Output of a DFT surrogate for known or invented materials

- Ca3Bi6Se4O24 in P2_1/c, #14: ML-r2SCAN low-frequency dielectric constant 30.5
- Tl2SeOF4 in Cmcm, #63: ML-r2SCAN+rVV10 mh 1.65 m_e
- La2BiTe in R-3m, #166: ML-r2SCAN bulk modulus B0 54 GPa
- SiAl2 in P4/mmm, #123: ML-r2SCAN, from the Fermi surface ⟨ħω_p⟩ 9.67 eV
- Mg2Ir5SiB2 in P4/mbm, (110) surface: ML-r2SCAN work function 4.51 eV
- Y4As2S3 in P2/m, #10, Si on the As site: ML-DD-RSH-CAM (remark: further charges may be stable) (0/-) thermodynamic transition level above the valence band edge 0.56 eV
- Cs8(N3)7(OH) in Pmm2, #25: ML-r2SCAN bulk modulus B0 15.7 GPa
- Na3GaF6 in P21/c, (100) surface: ML-r2SCAN surface energy σ 0.54 J m⁻²
- C14H8O4 in P2_1/c, #14: ML-GW (G₀W₀@r2SCAN) predicted bandgap energy 3.86 eV
- CrMoO6 in P-1, #2: ML-r2SCAN (remark: without LO-TO splitting) highest phonon wavenumber at q = 0 (without LO–TO splitting) 1064 cm⁻¹
- Tl2(LiO2)(LiO3) in Pmn21: ML-r2SCAN enthalpy of formation -1.07 eV per atom
- Ga4Al5 in R-3m, #166, (0001)-oriented surface: ML-r2SCAN DFT-r2SCAN adsorption energy of atomic hydrogen 0.34 eV